Approximate values from a learned model for materials that may not exist (not calculations)

Within ML-r2SCAN meta-GGA, the (001) surface of LiMgMoN3 in Cc (from the bulk band edges) is found to have an ionization potential (IP) of 5.61 eV. Within ML-HSE06 hybrid DFT, the (102) face of ZnGa2GeN4 in I-42m (from the bulk band edges) is found to have an ionization potential (IP) of 6.60 eV. Within ML-HSE06 hybrid DFT, the (211) face of Li4CoFe3O8 (lithium cobalt iron oxide) in Pmma (from the bulk band edges) is found to have an ionization potential (IP) of 6.05 eV. The (210) face of GaTiSbO6 in P42nm (from the bulk band edges) was studied in ML-HSE06 hybrid DFT, where its ionization potential (IP) equals 8.44 eV. The (100) face of zinc molybdate in C2/m (from the bulk band edges) was studied in ML-HSE06 hybrid DFT, where its ionization potential (IP) equals 9.16 eV. Within ML-HSE06 hybrid DFT, the (01-1) face of Sr(ClO4)2·4H2O in P-1 (from the bulk band edges) is found to have an ionization potential (IP) of 9.04 eV. Within ML-HSE06 hybrid DFT, the (11-1) face of AgP3S5 in C2/m (from the bulk band edges) is found to have an ionization potential (IP) of 5.64 eV. The (110) face of Sn5O2(AsO4)2 in P-1 (from the bulk band edges) was studied in ML-r2SCAN meta-GGA, where its ionization potential (IP) equals 5.55 eV. Within ML-r2SCAN meta-GGA, the (130) face of Ti3MoN6 (titanium molybdenum nitride) in Cmc21 (from the bulk band edges) is found to have an ionization potential (IP) of 5.77 eV. The (100) surface of Sn3As4 in Fd-3m (from the bulk band edges) was studied in ML-r2SCAN meta-GGA, where its ionization potential (IP) equals 5.02 eV. Within ML-HSE06 hybrid DFT, the (001) face of Ba2Cu2CoO2S2 in I4/mmm (from the bulk band edges) is found to have an ionization potential (IP) of 5.57 eV. Within ML-r2SCAN+rVV10, the (10-1) surface of Bi2NiS4 in C2/m (from the bulk band edges) is found to have an ionization potential (IP) of 5.14 eV.